# Estimates from a network trained on simulations for known or invented materials (not simulated directly)

1. a-Si–Na–P–Ge–O (18.6 at.% Si, 9.7 at.% Na, 5.6 at.% P, 3.4 at.% Ge and 62.8 at.% O): ML-r2SCAN with HSE06's shift (remark: a learned potential made the glass; this method failed a lab check) predicted E$_g$ (Tauc) 5.9 eV